According to ML-r2SCAN+rVV10, 1L-PbI2/Sn(101) has an unrelaxed W_sep of 0.2 J/m2.

At the ML-r2SCAN+rVV10 level, 1L-SnSe2/TaC(100) shows an unrelaxed W_sep of 1.2 J/m2.

At the ML-r2SCAN+rVV10 level, 1L-WSe2/HfSiS shows an unrelaxed W_sep of 0.3 J/m2.

According to ML-r2SCAN+rVV10, 1L-antimonene/CoSi2(110) has an unrelaxed W_sep of 1.4 J/m2.

At the ML-r2SCAN+rVV10 level, 1L-MoSe2/ZrSiSe shows an unrelaxed W_sep of 0.3 J/m2.

According to ML-r2SCAN+rVV10, monolayer arsenene on Co(0001) has an unrelaxed W_sep of 1.5 J/m2.

According to ML-r2SCAN+rVV10, monolayer MoSSe (Se side down) on MoSi2(110) has an unrelaxed W_sep of 0.8 J/m2.

At the ML-r2SCAN+rVV10 level, 1L-HfS2/Sb(0001) shows an unrelaxed W_sep of 0.3 J/m2.